A fitted model's guesses for known or invented materials

Mg2Al6CdTe12 [Fdd2, no. 43] by ML-r2SCAN+rVV10 → vibrational free energy at 100 K 22.4 meV per atom
Ba3MgSe4 [C222, no. 21] by ML-r2SCAN+rVV10 → vibrational free energy at 100 K 14.1 meV per atom
ScInO3 [P6_3cm, no. 185] by ML-r2SCAN → vibrational free energy at 100 K 61.8 meV per atom
ScCu2Ge2 [I4/mmm, no. 139] by ML-r2SCAN → vibrational free energy at 100 K 27.1 meV per atom